Calculated results with some random noise added

[approximate HSE06] monoclinic HfO2 (space group P21/c), Mg_Hf-Mg_Hf pair (remark: the host may rearrange around Mg_Hf–Mg_Hf(0)): energy gain upon Mg_Hf(0) + Mg_Hf(0) → Mg_Hf–Mg_Hf(0) = 1.05 eV